Rough figures, taken from calculations and perturbed at random.

The metastable (+1/0) thermodynamic transition level below the conduction band edge obtained with approximate HSE for the Cd–C complex (Cd_Ga–C_N) in wurtzite gallium nitride (P63mc) is 2.36 eV.
With the approximate HSE functional, the Em (3D) for Sn migration by the interstitial mechanism in Si (Fd-3m, diamond-cubic, charge 0) (remark: In r2SCAN a form with the displaced host atom further from the guest, or the host further rearranged, lies up to 0.1 eV below the lowest compact form) works out to about 1.3 eV.
Estimated segregation energy relative to bulk silicon for GaP on Si(001) with Mg incorporated on Si sites at the interface (0.84×10¹⁴/cm²) (approximate r²SCAN): -1.97 eV.
Our approximate r²SCAN+rVV10 with HSE06 band edges estimate of the VBM of the bottom layer relative to the top layer for the 2D heterostructure PtSSe/MoSTe (remark: this method failed a lab check: barrier for holes) is about 1.36 eV.
Here the association energy (positive if bound) for neutral defects for the Sn–Ga complex (Sn_Ga–Ga_Zn) in IGZO (InGaZnO4) (P2/m, chemically ordered alloy) is given by approximate HSE as about -0.99 eV.
Density functional theory with approximate r²SCAN puts the E_seg (relative to bulk GaAs) for Si in place of Al or Ga at the interface of Al0.5Ga0.5As on GaAs(001) (0.78×10¹⁴ per cm²) at about 0.00 eV.
For the lowest calculated energy vs. the NN pair (charge +1, separation 3.64 Å) for the vacancy–Na complex (Va_O–Na_Mg) in rock salt magnesium oxide, the approximate r²SCAN value is 0.7 eV.
Result for a Σ9(114) copper bicrystal with oxygen impurities occupying the boundary's interstitial position 1 and its large-volume substitutional position, approximate r²SCAN (Ansatz, relaxing) level, grain boundary segregation energy per defect: about -0.8 eV.
The approximate HSE prediction for the association energy (positive if bound) for neutral defects of F on N's site next to F on N's site in wurtzite GaN (P63mc) is about 0.80 eV.
Approximate r²SCAN+rVV10 with HSE06 band edges VBM of the bottom layer relative to the top layer for the 2D heterostructure MoxW1−xS2 (x = 0.25)/In2Se3-oct (remark: this method failed a lab check: barrier for holes): about -0.27 eV.
For Al_Si in the film at the a-Ti0.50(Si,Ge)0.50/Si0.5Ge0.5 interface (sample 17, site 3, neighbors: 3 Ti, 1 Ge, 2 Si), the approximate r²SCAN (VASP, unrelaxed) E_seg relative to the bulk is -0.51 eV.
Turning to the C–C complex (C_Si–C_Si) in 3C-silicon carbide, the approximate HSE association energy (positive if bound) for neutral defects amounts to about 0.00 eV.
Evaluating the partition energy in Si0.5Ge0.5 relative to Si for an interstitial Br atom at the Si0.5Ge0.5-on-Si(110) interface (1.19×10¹⁴/cm²) (remark: another sort of site lies lower; the alloy is an ordered stand-in) with approximate HSE gives -0.2 eV.
